ML-DFT (r2SCAN) predicts that a (100) slab of monoclinic Sn₂Zn₅Mg₁₇S₂₄ [Pm, monoclinic] has a surface energy of 0.5 J/m2.
ML-DFT (r2SCAN) gives the (100) surface of GaFeO2 [Ima2] a surface energy of 0.6 J/m2.
ML-r2SCAN+rVV10 predicts that a (001) slab of tetragonal ZnHg₂MgTe₄ [I-4, tetragonal] has a surface energy of 0.4 J/m2.
ML-r2SCAN+rVV10 gives a (210) slab of orthorhombic BiCs₃Te₃ [Pnma, orthorhombic] a surface energy of 0.2 J/m2.